Surrogate-model predictions:

We ran ML-r2SCAN+rVV10 with HSE06 band edges on Fm-3m KBr(110) on P-4m2 InGaAs2(100) [zincblende (110)] and found that its valence band offset ΔEv (positive if lower in InGaAs2) is -3.03 eV. When a CaPdF6(12-32)/CaMg2As2(0001) heterostructure is calculated with ML-r2SCAN+rVV10 with HSE06 band edges, the valence band offset ΔEv (positive if lower in CaMg2As2) is -3.25 eV.